Machine-learning estimates, not calculations

{"formula": "strontium fluoride (111) [Fm-3m] covered by palladium thiophosphate (0001) [P-3m1]", "xc": "ML-predicted r2SCAN+rVV10", "work of separation [J/m²]": 0.11}
{"formula": "lanthanum zirconate (110) [Fd-3m] covered by strontium carbonate (101) [Pnma]", "xc": "ML-predicted r2SCAN+rVV10", "work of separation [J/m²]": 0.84}